Q: What does ML-r2SCAN give for ScTi9AlZn6Fe12 in C2/m?
A: The interband contribution to ε2 at 1 eV is 34.2.

Q: What does ML-r2SCAN give for Hf4Ta2Mo12Ir15 in R-3c?
A: The interband contribution to ε2 at 1 eV is 48.0.

Task: estimate the ML-r2SCAN result for Sc5Si in Cmmm.
Answer: interband contribution to ε2 at 1 eV 33.8

Q: What does ML-r2SCAN give for Mg3Ir2PdSc2Sn in Amm2?
A: The interband contribution to ε2 at 1 eV is 40.0.

Q: What does ML-r2SCAN give for Ti2AuP3 in Pnma?
A: The interband contribution to ε2 at 1 eV is 31.1.

Q: What does ML-r2SCAN give for Y2CuPt in P21/m?
A: The interband contribution to ε2 at 1 eV is 38.4.

Q: What does ML-r2SCAN give for SrCaMg4TaNb in Amm2?
A: The interband contribution to ε2 at 1 eV is 36.3.

Q: What does ML-r2SCAN give for CaNi2Si4 in I4/mmm?
A: The interband contribution to ε2 at 1 eV is 31.6.